Estimated by a model fitted to DFT

Task: estimate the ML-estimated r2SCAN+rVV10 result for K2Te (111) [Fm-3m] on Ba3Nb2O8 (0001) [R-3m].
Answer: W_sep 0.75 J m⁻²

Task: estimate the ML-estimated r2SCAN+rVV10 result for AlB2 (0001) [P6/mmm] on Sr4P2O (001) [I4/mmm] (remark: this method failed a lab check: work of separation).
Answer: W_sep 1.41 J m⁻²

Q: What does ML-estimated r2SCAN+rVV10 give for Pt2Si3 (0001) [P63/mmc] on Ti (0001) [P63/mmc]?
A: The W_sep is 4.36 J m⁻².

Q: What does ML-estimated r2SCAN+rVV10 give for Cu (111) on a ScN (001) substrate (remark: this method failed its lab check)?
A: The W_sep is 1.56 J m⁻².

Task: estimate the ML-estimated r2SCAN+rVV10 result for YAg (110) [Pm-3m] on Nb5Ge3 (110) [I4/mcm].
Answer: W_sep 2.84 J m⁻²

Task: estimate the ML-estimated r2SCAN+rVV10 result for Mg3NF3 (100) [Pm-3m] on BeTe (100) [F-43m].
Answer: W_sep 1.51 J m⁻²

Task: estimate the ML-estimated r2SCAN+rVV10 result for PtGe2 (101) [Pnnm] on VP (10-10) [P63/mmc].
Answer: W_sep 2.19 J m⁻²

Q: What does ML-estimated r2SCAN+rVV10 give for Pnma IrGe(001) on R-3m Y2C(10-14)?
A: The W_sep is 2.88 J m⁻².

Task: estimate the ML-estimated r2SCAN+rVV10 result for CoSi (100) [P213] on Cr3C2 (001) [Pnma].
Answer: W_sep 4.06 J m⁻²

Task: estimate the ML-estimated r2SCAN+rVV10 result for HfB2 (0001) [P6/mmm] on CaI2 (0001) [P-3m1] (remark: this method failed a lab check: work of separation).
Answer: W_sep 0.42 J m⁻²

Task: estimate the ML-estimated r2SCAN+rVV10 result for Cu3Au (110) [Pm-3m] on Cr5B3 (101) [I4/mcm].
Answer: W_sep 3.89 J m⁻²

Task: estimate the ML-estimated r2SCAN+rVV10 result for P4/mbm V3B2(100) on Im-3m V(100).
Answer: W_sep 5.82 J m⁻²

Q: What does ML-estimated r2SCAN+rVV10 give for P42/mnm TaO2(100) on Cmcm Ta3N5(110) (remark: this method failed a lab check: work of separation)?
A: The W_sep is 1.56 J m⁻².

Q: What does ML-estimated r2SCAN+rVV10 give for Fm-3m Rh2P(100) on C2/m Gd3BiO3(100) (remark: this method failed a lab check: work of separation)?
A: The W_sep is 2.9 J m⁻².

Q: What does ML-estimated r2SCAN+rVV10 give for LiAlSi (100) [F-43m] on CuFeO2 (01-12) [R-3m]?
A: The W_sep is 1.64 J m⁻².

Task: estimate the ML-estimated r2SCAN+rVV10 result for GaAs (110) [F-43m] on SrN6 (113) [Fddd].
Answer: W_sep 0.32 J m⁻²

Task: estimate the ML-estimated r2SCAN+rVV10 result for Ti (0001) on a NiGe (210) substrate (remark: this method has passed no lab check, and failed one on pairs that react).
Answer: W_sep 3.77 J m⁻²

Q: What does ML-estimated r2SCAN+rVV10 give for TiCoSb (110) [F-43m] on MgF2 (101) [P42/mnm]?
A: The W_sep is 0.68 J m⁻².

Q: What does ML-estimated r2SCAN+rVV10 give for AlN (11-20) [P63mc] on Rb2PtS2 (001) [Immm]?
A: The W_sep is 0.43 J m⁻².

Task: estimate the ML-estimated r2SCAN+rVV10 result for IrO2 (110) [P42/mnm] on Ru5Si3 (010) [Pbam].
Answer: W_sep 3.2 J m⁻²

Task: estimate the ML-estimated r2SCAN+rVV10 result for Im-3m Nb(100) on I-42d CuAlS2(110) (remark: this method failed a lab check: work of separation).
Answer: W_sep 2.51 J m⁻²

Q: What does ML-estimated r2SCAN+rVV10 give for Fm-3m TaC(100) on P63/mmc Nb2GaC(0001)?
A: The W_sep is 3.96 J m⁻².

Task: estimate the ML-estimated r2SCAN+rVV10 result for Fm-3m Ac(100) on Fm-3m Co2MnSi(111).
Answer: W_sep 3.18 J m⁻²

Q: What does ML-estimated r2SCAN+rVV10 give for Ir (001) on a Ti5Si3 (10−10) substrate (remark: this method has passed no lab check, and failed one on pairs that react)?
A: The W_sep is 5.72 J m⁻².